Calculated results with some random noise added

[approximate HSE06] monoclinic HfO2 (P21/c), niobium substituting for hafnium beside nitrogen replacing an oxygen atom: location of ε(-1/-2) above the valence band edge = 4.71 eV
[approximate HSE06] wurtzite ZnO, vacant O site and the Cu-on-Zn substitution on neighbouring sites: reaction energy gain for Cu_Zn(0) + v_O(+2) → Cu_Zn–v_O(+2) = 0.51 eV
[approximate HSE06] alpha-Al2O3, nearest-neighbor pair of a V_O vacancy and C in place of one Al atom (remark: C_Al–v_O(-1) can rearrange into a lower defect; C_Al–v_O(-2) can rearrange into a lower defect; C_Al–v_O can rearrange into a lower defect): thermodynamic -1/-2 level above the valence band = 6.69 eV
[approximate HSE06] silicon, Bi_Si-Bi_Si complex: binding energy with pair and constituents neutral = 0.2 eV
[approximate HSE06] InGaZnO4 (P2/m), Li on the Zn sublattice next to one Hf atom in place of a host In atom, an ordered alloy: binding energy associated with Hf_In(+1) + Li_Zn(+1) → Hf_In–Li_Zn(+2) = -0.17 eV
[approximate HSE06] C (Fd-3m), nearest-neighbour configuration of Ge at a site normally held by C and the Sn_C substitutional defect (remark: Ge_C–Sn_C(+1) may not be converged; Ge_C–Sn_C(0) may not be converged): ε(+1/0) − E_V = 1.47 eV
[approximate HSE06] wurtzite GaN (P63mc), complex of carbon on the gallium site and substitutional carbon on the nitrogen sublattice: E(+1/0) − E_VBM = 1.24 eV
[approximate HSE06] bixbyite In2O3, Zr at an In site beside a F atom occupying an O site: binding energy with the Fermi level at the conduction band's bottom = -0.59 eV
[approximate HSE06] α-quartz SiO2, nearest-neighbour pair of Hf at a site normally held by Si and the O_i defect: energy gain upon Hf_Si(0) + O_i(+1) + h⁺ → Hf_Si–O_i(+2) = 1.85 eV
[approximate HSE06] litharge-type SnO, Ga on Sn's site next to K on Sn's site: Fermi-level-dependent binding energy at the conduction band's bottom = -0.32 eV
[approximate HSE06] Hf0.5Zr0.5O2 in hafnia's polar orthorhombic form, with Hf and Zr in alternate (001) planes, complex of Al in place of one Hf atom and Sc on the Hf site (remark: the host may rearrange around Al_Hf–Sc_Hf(0)): transition level above valence band (0/-2) = 1.55 eV
[approximate HSE06] cassiterite (SnO2), indium in place of one tin atom next to antimony in place of one tin atom: ε(+1/0) − E_V = 0.55 eV